# A fitted model's guesses for real and hypothetical materials (not calculations)

We ran ML-r2SCAN meta-GGA on the (0001) surface of TlY4N3 [P63/mmc] and found that its E$_{surf}$ is 1.45 J/m^2. We ran ML-r2SCAN meta-GGA on monoclinic SrHg$_{3}$Ti$_{4}$O$_{12}$ [C2/m, No. 12] and found that its CBM effective mass is 0.77 m₀. We ran ML-HSE06 hybrid DFT on RbMn(SeO4)2 [R-3] and found that its high-frequency dielectric constant ε$_{∞}$ is 2.88. When AlAs0.125Sb0.875/AlSb on Al0.1875Ga0.8125Sb(110) is calculated with ML-HSE06 + SOC (remark: this method failed a lab check), the valence band offset E$_{v}$(first layer) − E$_{v}$(second layer) is -0.09 eV. When non-crystalline Sr-Al-B-O-N (cation ratio Sr:Al:B = 67:24:9, N/(N+O) = 0.2) is calculated with ML-r2SCAN+rVV10 (remark: a learned potential made the glass), the modulus of elasticity in tension is 64 GPa. When orthorhombic diniobium trioxide [Pbcn, No. 60] is calculated with ML-r2SCAN meta-GGA, the shear modulus of elasticity is 110 GPa. When non-crystalline B$_{0.26}$C$_{0.571}$N$_{0.169}$:H (23 at.% H, density 2.899 g/cm³) is calculated with ML-r2SCAN+rVV10 (remark: a learned potential made the glass), the formation energy is 0.17 eV per atom. When Ia-3 In2O3(110) on Fm-3m KH(110), fit 3 is calculated with ML-r2SCAN+rVV10 with HSE06 band edges, the valence band offset E$_{v}$(film) − E$_{v}$(substrate) is -0.76 eV. We ran ML-r2SCAN+rVV10 on CuAu(101) on Li3PO4(010) (lithiophosphate structure) (remark: this method failed a lab check) and found that its interfacial cleavage energy is 0.57 J/m^2. We ran ML-r2SCAN with HSE06 band edges on a nitrogen atom occupying a selenium lattice site in monoclinic Cu$_{3}$In$_{2}$GaSe$_{6}$ [C2, No. 5] (remark: further charges may be stable) and found that its (0/−) charge transition level above the VBM is 0.00 eV. When orthorhombic CoZnB [Pnma, No. 62] is calculated with ML-r2SCAN meta-GGA (remark: without LO-TO splitting), the highest phonon wavenumber at q = 0 (without LO–TO splitting) is 709 cm^-1. We ran ML-HSE06 hybrid DFT on a triclinic Be$_{5}$SnGeP$_{6}$(01$\bar{1}$) slab [P1, No. 1] (from the bulk band edges) and found that its ionization potential (IP) is 5.60 eV. When a trigonal Sr$_{9}$Ge$_{3}$N$_{2}$(0001) slab [P$\bar{3}$m1, No. 164] is calculated with ML-r2SCAN meta-GGA, the E$_{surf}$ is 0.55 J/m^2. We ran ML-r2SCAN+rVV10 on tetragonal germanium(II) sulfide [P4/m, No. 83] and found that its estimated band-gap energy is 1.16 eV. We ran ML-r2SCAN meta-GGA on CoRh3As4 [Pm] and found that its bulk modulus B$_{0}$ is 160 GPa. We ran ML-HSE06 hybrid DFT on NaSrMgTlH12Ir2 [P4/nmm] and found that its estimated band-gap energy is 2.81 eV. When a hexagonal Zr$_{2}$P$_{2}$Po(0001) slab [P6$_{3}$/mmc, No. 194] is calculated with an ML model of the study of adsorption in HSE06+D4 (starting from r2SCAN's structures), the E$_{ads}$ of OH (HSE06+D4) is -0.09 eV. When tetragonal Na$_{2}$PaBr$_{6}$ [P4$_{2}$/mnm, No. 136] is calculated with ML-r2SCAN+rVV10, the ΔH$_{f}$ is -1.75 eV per atom. When a cubic Ge$_{2}$IF$_{3}$(100) slab [P2$_{1}$3, No. 198] is calculated with ML-r2SCAN meta-GGA, the ionization potential (IP) is 6.52 eV. We ran ML-r2SCAN+rVV10 with HSE06 band edges on the YCrO$_{3}$(100)/KNbO$_{3}$(100) heterojunction and found that its valence band offset E$_{v}$(film) − E$_{v}$(substrate) is 1.18 eV. We ran ML-r2SCAN+rVV10 with HSE06 band edges on the orthorhombic BaTiO$_{3}$(100)/RbBr(100) heterojunction and found that its valence band offset E$_{v}$(film) − E$_{v}$(substrate) is -0.53 eV. When a VFe/GaAs(001) Schottky junction is calculated with ML-r2SCAN meta-GGA, the specific interfacial energy is 1.67 J/m^2. We ran ML-r2SCAN meta-GGA on an orthorhombic Co$_{3}$Ge$_{4}$(100) slab [Cmcm, No. 63] and found that its E$_{surf}$ is 1.49 J/m^2. We ran ML-r2SCAN meta-GGA on hexagonal SrZn$_{2}$ [P6$_{3}$/mmc, No. 194] and found that its Drude plasma frequency is 4.20 eV. We ran ML-r2SCAN meta-GGA on Mn3Ag9GeS8 [Cmcm] and found that its Drude plasma frequency is 0.96 eV. We ran ML-r2SCAN with HSE06's shift on non-crystalline Ge–As–Sb–S (16 at.% Ge, 23 at.% As, 26 at.% Sb and 35 at.% S) (remark: a learned potential made the glass; this method failed a lab check) and found that its estimated E$_{g}$ (Tauc) is 0.81 eV. We ran ML-r2SCAN meta-GGA on ZrNiGeAs [Cm] and found that its electron-phonon resistivity at 300 K is 33.3 μΩ·cm. When the (100) surface of La8CuNi3O16 [I-43m] (from the bulk band edges) is calculated with ML-HSE06 hybrid DFT, the ionization potential (IP) is 4.49 eV. When orthorhombic copper dibromide [Pnnm, No. 58] is calculated with ML-HSE06+D3, the estimated band-gap energy is 1.96 eV. When HgVCr2O4 [Pnnm] is calculated with ML-r2SCAN+U, the CBM effective mass is 1.47 m₀. When the (0001) surface of NaYZn2S4 [P-3m1] is calculated with ML-r2SCAN+rVV10, the E$_{surf}$ is 0.65 J/m^2. When monoclinic Sc$_{2}$RhAl$_{3}$ [C2, No. 5] is calculated with ML-r2SCAN meta-GGA, the estimated band-gap energy is 0.00 eV.